Within ML-r2SCAN+U, SmCrO4 (#98) is found to have a hole mass of 5.6 m_e. Sb(CaH3)(N3)2 (#2) was studied in ML-r2SCAN+rVV10, where its hole mass equals 3.2 m_e.